Machine-learning estimates, not calculations

ML-predicted HSE06 run on polar orthorhombic HfO2, single Br atom replacing O and substitutional O on the Hf site on neighbouring sites finished: binding energy (positive if they attract) (Br_O(+1) + O_Hf(0) → Br_O–O_Hf(+1)) = 1.74 eV
ML-HSE06 run on diamond, S replacing a C atom paired with a K_i interstitial finished: reaction energy gain for S_C(+1) + K_i(+1) → S_C–K_i(+2) = -0.78 eV